Surrogate-model predictions

Task: estimate the ML-r2SCAN result for K(Zn) diffusing via V(Zn) in charge state -3 in ZnO (wurtzite).
Answer: long-range migration barrier 1.49 eV

Q: What does estimated r2SCAN give for In hopping via vacancies in GeO2 in P42/mnm (rutile, on Ge's site, paired with a vacancy of Ge, charge -5)?
A: The migration enthalpy is 2.52 eV.